Formula	Theory	Shortest distance across [Å]
film of orthorhombic SrZrO$_{3}$(010) on hexagonal MoTe$_{2}$(0001)	ML-r2SCAN+rVV10	3.24
film of hexagonal AcBr$_{3}$(10$\bar{1}$0) on SrY$_{2}$Ta$_{2}$O$_{9}$(100) [Cmc2$_{1}$]	ML-r2SCAN+rVV10	2.39